Calculated results with some random noise added

baddeleyite-type HfO2, S at the O position paired with Ti at the Hf position by approximate HSE06 hybrid DFT -> acceptor level (0/1-) above Ev 3.68 eV
4H-SiC (P63mc), B at the C position paired with Be at the Si position by approximate HSE06 hybrid DFT (remark: B_C–Be_Si can rearrange into a lower defect) -> association energy for B_C^1- + Be_Si^2- → (B_C-Be_Si)^3- (> 0 is attractive) -1.7 eV
diamond cubic Si (Fd-3m), B on a lattice site paired with Ga on a lattice site by approximate HSE06 hybrid DFT -> association energy for neutral defects (> 0 is attractive) 0.51 eV